Estimates from a network trained on simulations for real and hypothetical materials (not first-principles results)

Calculations on YCu2Fe2 (I4/mmm) with ML-r2SCAN meta-GGA yield a mean sound speed of 2.67 km/s.
With ML-r2SCAN meta-GGA, we obtain for CrPt9Zn2 (P4/mmm) a mean sound speed of 2.43 km/s.
Calculations on AuO$_{2}$Rb (C2/m, No. 12) with ML-r2SCAN meta-GGA yield a mean sound speed of 1.74 km/s.
Calculations on Ge$_{6}$H$_{16}$I$_{4}$N$_{2}$Pb (P2$_{1}$/c, No. 14) with ML-r2SCAN+rVV10 yield a mean sound speed of 1.36 km/s.
With ML-r2SCAN meta-GGA, we obtain for BC$_{3}$Lu$_{2}$Nd (Pccn, No. 56) a mean sound speed of 2.97 km/s.
Calculations on Al$_{4}$Au$_{3}$PdZr$_{2}$ (P$\bar{4}$m2, No. 115) with ML-r2SCAN meta-GGA yield a mean sound speed of 2.51 km/s.
With ML-r2SCAN meta-GGA, we obtain for Co$_{4}$PdS$_{8}$V (R3m, No. 160) a mean sound speed of 3.53 km/s.
With ML-r2SCAN meta-GGA, we obtain for Ag$_{2}$Pd$_{7}$Sr$_{3}$ (R$\bar{3}$m, No. 166) a mean sound speed of 2.28 km/s.